# ML estimates

compound & theory & remark & ideal work of separation [J m⁻²] \\
\hline
BaO$_{2}$H$_{2}$(10$\bar{1}$) [P2$_{1}$/c] on an AlAs(110) [F$\bar{4}$3m] substrate & ML-r²SCAN+rVV10 & this method failed a lab check & 1.11 \\
Ta$_{2}$Ni(110) [I4/mcm] on an YNi$_{2}$(110) [Fd$\bar{3}$m] substrate & ML-r²SCAN+rVV10 & this method failed a lab check & 4.91 \\
Bi$_{2}$Ir$_{2}$O$_{7}$(100) [Fd$\bar{3}$m] on a CaMoO$_{4}$(001) [I4$_{1}$/a] substrate & ML-r²SCAN+rVV10 & this method failed a lab check & 0.72 \\
Bi$_{4}$Se$_{3}$(0001) [R$\bar{3}$m] on a SiS$_{2}$(010) [Ibam] substrate & ML-r²SCAN+rVV10 & this method failed a lab check & 0.18 \\